# Estimates from a network trained on simulations for known or invented materials (not calculations)

crystal & space group & system & functional & remark & result \\
\hline
Ta2ZnS6 & P-31m & - & ML-DFT (r2SCAN) & - & electron effective mass 0.53 electron masses \\
a-As0.54Se0.29Ga0.17 & - & - & ML-r2SCAN+rVV10 & a learned potential made the glass & Young's modulus 30.9 GPa \\
HgCdSi2As4 & Pc & - & ML-r2SCANh & - & estimated band gap 1.25 eV \\
Li2Al2Te3Se & C2 & - & ML-HSE06 with spin-orbit coupling where it matters, averaged at 300 K, over all directions & - & mean hole mass in HSE06 0.70 mₑ \\
a-Hf0.39Al0.31Si0.2Ge0.1O1.85 & - & - & ML-r2SCAN+rVV10 & a learned potential made the glass & formation energy -3.20 eV/atom \\
VMgCsCl6 & C2 & - & ML-hybrid DFT (HSE06) & - & estimated band gap 3.07 eV \\
Ti2Ba5As6 & Pbam & - & ML-r2SCAN+rVV10 & - & electron effective mass 1.05 electron masses \\
Ag2PoS3 & Cc & - & ML-DFT (r2SCAN) & - & electron effective mass 0.53 electron masses \\
Rh4Y2SrAs4 & Pmmm & - & ML-DFT (r2SCAN) & - & formation energy -1.07 eV per atom \\
amorphous aluminum zirconium silicon oxynitride (Al0.89Zr0.07Si0.04O1.419N0.091) & - & - & ML-r2SCAN+rVV10 & a learned potential made the glass & Young's modulus 161 GPa \\
amorphous silicon magnesium oxynitride (Si0.61Mg0.39O0.908N0.468) & - & - & ML-DFT (r2SCAN) & a learned potential made the glass & static dielectric constant 8.1 \\
SnCrLuSrO6 & Pc & - & ML-r2SCAN+U & - & electron effective mass 1.13 electron masses \\
Ta3Co & Pmmn & - & ML-DFT (r2SCAN) & - & shear modulus 85 GPa \\
Sc2Pd2Si3Ge & Cm & - & ML-DFT (r2SCAN) & - & formation energy -0.70 eV per atom \\
Zn6Ga3Sb3H14C18N20 & C2/c & vacant Zn site (Va_{Zn}) & ML-r2SCAN with HSE06 band edges & further charges may be stable & transition level above valence band (+1/0) 0.76 eV \\
a-Ba0.41Ta0.31W0.16Si0.12O1.91 & - & - & ML-r2SCAN+rVV10 & a learned potential made the glass & formation energy -3.06 eV/atom \\